# Output of a DFT surrogate for real and hypothetical materials (not first-principles results)

ML-r2SCAN+rVV10 run on BaTlAs [P4/nmm] finished: magnetic moment = 0.00 μB per atom
ML-r2SCAN+rVV10 run on Y6GaPPd [Cm] finished: Young's modulus = 74 GPa
ML-r²SCAN run on YCuHfS4 [No. 74] finished: isochoric specific heat at 298 K = 0.35 J/(g K)
ML-r²SCAN run on Ba2Ac12Be10WO33 (110) [No. 1] finished: predicted gap at face = 2.9 eV
ML-r²SCAN run on LaSc2Mg [No. 123] finished: permittivity at 633 nm (ε1) = -8
ML-r²SCAN run on BiAs3Au2O12 [No. 12], 300 K finished: frequency below which heat is carried (90%) = 260 cm-1
ML-HSE run on Hf15SnO32 [No. 1] finished: electronic polarisability = 53 Å³ per formula unit
ML-r2SCAN+rVV10 and r2SCAN run on KCaInCl6 [P-31c] finished: total infrared intensity = 1340 km/mol
ML-r²SCAN run on MoZn3 [No. 71] finished: lowest plasmon = 16 eV
ML-r2SCAN+rVV10 run on CsIO3 (cesium iodate) [No. 61] finished: electron mass (along c) = 1.0 m_e
ML-r²SCAN run on Sr3AgBiO6 (01-12) [No. 167] finished: tensile surface stress averaged over directions = 0.2 N/m
ML-r²SCAN run on SrRh4Sn6 [No. 121] finished: width of hyperbolic range = 0.00 eV
ML-r2SCAN shifted to the HSE06 gap run on AcInTeO6 [P312] finished: predicted onset above band gap = 0.63 eV
ML-r²SCAN run on Y3Ti7Ge4 [No. 12] finished: width of hyperbolic range = 0.00 eV
ML-r2SCAN+U run on Cr2Co3PdO8 [No. 227], 300 K finished: median lifetime (heat carriers) = 37 ps
ML-r2SCAN+rVV10 and PBEsol+U run on MgMnInTe3 [No. 8] finished: largest harvesting figure = 0.2 GPa